Machine-learning estimates, not calculations

A-type lanthanum oxide, nearest-neighbor B_La–H_i pair / ML-HSE06 / pair binding energy (energy released on pairing) for B_La[1+] + H_i[1+] → (B_La–H_i)[2+]: 0.76 eV
zinc-blende SiGe, nearest-neighbor Au_Ge–v_Ge pair, modeled as an ordered alloy / ML-estimated HSE06 / pair binding energy (energy released on pairing) for Au_Ge[1−] + v_Ge[1−] → (Au_Ge–v_Ge)[2−]: 1.08 eV
monoclinic zirconia, nearest-neighbor Mg_Zr–Ni_i pair / estimated HSE06 / pair binding energy (energy released on pairing) for Mg_Zr[2−] + Ni_i[1+] → (Mg_Zr–Ni_i)[1−]: 1.18 eV
zircon-type ZrSiO4, Sb hopping between interstitial positions, q=0 / ML-estimated HSE06 / migration barrier: 0.37 eV
3C-silicon carbide, diffusion of the Ti_C-v_C complex, q=+1 / surrogate HSE06 / migration barrier: 6.19 eV
monoclinic HZO (space group Pc, no. 7), nearest-neighbor Sc_Zr–Ti_Zr pair, modeled as an ordered alloy / ML-estimated HSE06 / pair binding energy (energy released on pairing) for neutral pair from neutral constituents: 0.13 eV
zinc-blende aluminum arsenide (space group F-43m, no. 216), nearest-neighbor F_As–Ti_Al pair / surrogate HSE06 / pair binding energy (energy released on pairing) for F_As[1+] + Ti_Al[0] → (F_As–Ti_Al)[1+]: 1.02 eV
zinc-blende ZnS, nearest-neighbor C_Zn–Fe_i pair / ML-predicted HSE06 (remark: shallow levels aren't counted) / (1−/2−) charge transition level above the VBM: 3.02 eV
orthorhombic disilicon dinitride oxide (space group Cmc2_1, no. 36), nearest-neighbor Al_Si–Cl_i pair / surrogate HSE06 / pair binding energy (energy released on pairing) for Al_Si[1−] + Cl_i[1+] → (Al_Si–Cl_i)[0]: 1.46 eV
zinc-blende gallium arsenide, Sn hopping between interstitial positions, q=+4 / surrogate r²SCAN / migration barrier: 1.86 eV
beta-gallium oxide, nearest-neighbor As_Ga–Li_Ga pair / surrogate HSE06 / pair binding energy (energy released on pairing) for As_Ga[0] + Li_Ga[2−] → (As_Ga–Li_Ga)[2−]: 0.23 eV
InGaZnO4 (space group P2/m), Ti on Ga's site next to W on In's site, an ordered alloy / ML-HSE06 / pair binding energy (energy released on pairing) for neutral pair from neutral constituents: -0.21 eV